Machine-learning estimates for real and hypothetical materials.

[ML-r²SCAN] CoAl/InP(110) stack: areal energy density of the interface = 1.34 J m⁻²
[ML-r2SCAN with HSE06 band edges] VPd2/AlGaN2(000-1) stack (remark: this method failed a lab check): n-SBH = 2.22 eV